Learned estimates of DFT results for materials that may not exist (not calculations)

With ML-r²SCAN, we obtain for Pb3Pa2O8 [Pnma] (remark: without LO-TO splitting) a highest-frequency Γ mode without LO–TO splitting of 695 cm-1.

With ML-r²SCAN, we obtain for CuPdSbS3 [P212121] a bulk modulus of 53 GPa.

With ML-r²SCAN+rVV10, we obtain for the (010) surface of Ac4PtSe3 [Cmmm] a WF of 2.5 eV.

Calculations on O_P in SrGe2P2 [P42mc] with ML-HSE06 (remark: further charges may be stable) yield a trap level Et − Ev (+/0) of 0.8 eV.

Calculations on lithium tetrachlorozincate [P21/m] with ML-HSE06 with spin-orbit coupling where it matters, over all directions yield an electron effective mass m* of 0.5 mₑ.

Calculations on a TiZnIn2(111) slab [P4/mmm] with ML-r²SCAN yield a WF of 4.3 eV.

With ML-r²SCAN, we obtain for W as a dilute alloying solute in body-centered cubic molybdenum an enthalpy of dissolution of the solute from its elemental form of -0.2 eV.

With ML-r²SCAN, we obtain for Ca6N3HI2 [P-3m1] (remark: without LO-TO splitting) a highest-frequency Γ mode without LO–TO splitting of 668 cm-1.